Machine-learning estimates, not calculations

We ran ML-hybrid DFT (HSE06) on the Be_Si-Ga_Si associate in 3C-carborundum (remark: shallow levels aren't counted) and found that its transition level above valence band (-2/-3) is 1.89 eV.

When the Nb_Hf-Fᵢ associate in o-hafnium(IV) oxide (Pca2₁) is calculated with ML-estimated hybrid DFT (HSE06) (remark: shallow levels aren't counted), the transition level above valence band (-5/-6) is 6.03 eV.